Machine-learning estimates, not calculations

[ML-estimated HSE06] α-quartz SiO2, Ga on O's site next to Ga on Si's site (remark: shallow levels aren't counted): energy of the 0/-1 transition above the valence band top = 5.31 eV